Estimated by a model fitted to DFT

surrogate HSE06 predicts that Br on O's site next to N on O's site in polar orthorhombic HfO2 has an energy gain upon Br_O(+1) + N_O(+1) → Br_O–N_O(+2) of 0.5 eV.